crystal	symmetry	functional	result
MgNiPbF₆	#149	ML-HSE06	electronic dielectric constant 2.44
Tb₂Ir₂Ga	#47	ML-r²SCAN	shear modulus G 39.2 GPa